Surrogate-model predictions

Task: estimate the ML-HSE result for a W-for-B substitution complexed with a Lu-for-B substitution in c-boron nitride (remark: shallow levels aren't counted).
Answer: (2+/+) thermodynamic transition level above the valence band edge 2.55 eV

Q: What does ML-estimated HSE give for a Sn-for-Al substitution complexed with an In-for-Al substitution in theta-alumina (remark: shallow levels aren't counted)?
A: The (+/−) thermodynamic transition level above the valence band edge is 5.05 eV.

Q: What does estimated HSE give for Al on Si's site next to interstitial N in alpha-quartz SiO2 in P3221 (remark: shallow levels aren't counted)?
A: The (+/0) thermodynamic transition level above the valence band edge is 1.82 eV.

Q: What does ML-HSE give for a Cu interstitial complexed with a Mn-for-Ga substitution in wurtzite gallium nitride in P6₃mc, hexagonal (remark: shallow levels aren't counted)?
A: The (3+/2+) thermodynamic transition level above the valence band edge is 0.06 eV.

Q: What does ML-estimated HSE give for a F-for-As substitution complexed with a Be-for-Ga substitution in zinc-blende gallium arsenide (remark: shallow levels aren't counted)?
A: The (+/−) thermodynamic transition level above the valence band edge is 0.99 eV.

Task: estimate the ML-predicted HSE result for a Cl-for-O substitution complexed with a Cl-for-O substitution in cuprite cuprous oxide (remark: shallow levels aren't counted).
Answer: (0/2−) thermodynamic transition level above the valence band edge 1.69 eV

Q: What does ML-HSE give for Nb on Al's site next to interstitial O in wurtzite AlN in P63mc (remark: shallow levels aren't counted)?
A: The (−/2−) thermodynamic transition level above the valence band edge is 4.9 eV.

Task: estimate the ML-HSE result for Mo on W's site next to P on W's site in 2H-WS2 in P63/mmc (remark: shallow levels aren't counted).
Answer: (0/−) thermodynamic transition level above the valence band edge 0.21 eV

Q: What does ML-predicted HSE give for Ge on Zr's site next to Se on O's site in monoclinic ZrO2 in P21/c (remark: shallow levels aren't counted)?
A: The (0/2−) thermodynamic transition level above the valence band edge is 4.01 eV.

Task: estimate the ML-HSE result for a Si vacancy defect complexed with a Be-for-Si substitution in beta-silicon nitride in P6₃/m, hexagonal (remark: shallow levels aren't counted).
Answer: (0/−) thermodynamic transition level above the valence band edge 1.27 eV

Q: What does ML-estimated HSE give for As on O's site next to F on O's site in monoclinic HfO2 in P21/c (remark: shallow levels aren't counted)?
A: The (3+/2+) thermodynamic transition level above the valence band edge is 1.88 eV.

Task: estimate the ML-predicted HSE result for an O vacancy defect complexed with a Br-for-O substitution in cubic magnesium oxide in Fm3̄m, cubic (remark: shallow levels aren't counted).
Answer: (+/−) thermodynamic transition level above the valence band edge 6.18 eV

Task: estimate the ML-HSE result for a Fe interstitial complexed with a Fe interstitial in monoclinic HZO in Pc, monoclinic (long-range-ordered alloy) (remark: shallow levels aren't counted).
Answer: (+/0) thermodynamic transition level above the valence band edge 3.6 eV

Q: What does ML-estimated HSE give for a S-for-O substitution complexed with a C-for-N substitution in sinoite (disilicon dinitride oxide) (remark: shallow levels aren't counted)?
A: The (+/0) thermodynamic transition level above the valence band edge is 1.46 eV.

Task: estimate the surrogate HSE result for a P-for-O substitution complexed with a Fe-for-Ga substitution in β-gallium oxide in C2/m, monoclinic (remark: shallow levels aren't counted).
Answer: (+/0) thermodynamic transition level above the valence band edge 2.49 eV

Q: What does estimated HSE give for an O self-interstitial complexed with a La-for-Zn substitution in monoclinic IGZO in P2/m, monoclinic (long-range-ordered alloy) (remark: shallow levels aren't counted)?
A: The (+/−) thermodynamic transition level above the valence band edge is 2.06 eV.